According to ML-r²SCAN, La2CrGa2Pd5 (I4/m) has a plasmonic figure of merit −ε′/ε″ at 633 nm of 0.2.